These calculated values have been blurred a little, so none is exact.

We report the approximate r2SCAN transition level above valence band (+2/+1) for B on Mg's site next to a vacancy of O in MgO (Fm-3m) (remark: B_Mg–v_O can rearrange into a lower defect) as about 3.11 eV.
In this work, the metastable transition level above valence band (+1/0) for the $\mathrm{Mg_{Al}}$–$\mathrm{V_{O}}$ pair in θ-aluminum oxide at the approximate r2SCAN level is 2.54 eV.
What does approximate r2SCAN with HSE06 band edges give for the electron barrier of PtGe2 on InAs(110) (remark: this method failed a lab check: a barrier's change between two contacts on one III–V crystal; this method failed a lab check: a barrier's change between two nitrides or other such compounds on Si or Ge)? -0.31 eV.
Result for the $\mathrm{H_{i}}$–$\mathrm{O_{i}}$ pair in alpha-aluminum oxide (R-3c), approximate HSE06 level, metastable transition level below conduction band (+1/0): 4.2 eV.
Approximate r2SCAN | crystalline NbTi on amorphous Al2O3 with 2 O/nm² between them (remark: a learned potential made the glass) | unrelaxed work of separation | 3.01 J/m²
As for the $\mathrm{H_{i}}$–$\mathrm{H_{i}}$ pair in bixbyite indium(III) oxide, the binding energy (positive if they attract) (Fermi level at the host's own trapped hole's level) with approximate HSE06 comes out at -0.3 eV.
Density functional theory with approximate HSE06 puts the transition level below conduction band (+3/+2) for the $\mathrm{As_{Si}}$–$\mathrm{S_{C}}$ pair in 4H-silicon carbide at about 1.54 eV.
In the case of manganese hopping between interstitial positions in lithium tantalate (R3c, rhombohedral, 3+ charge state, unpaired electrons: 4), the upper bound on the migration barrier (in all three dimensions) from approximate r2SCAN is about 2.6 eV.
